Surrogate-model predictions

Cmcm ZrSi2 (010)/C2/m TaSb2 (10-1) was studied in ML-predicted r²SCAN+rVV10, where its ideal work of separation equals 2.1 J m-2.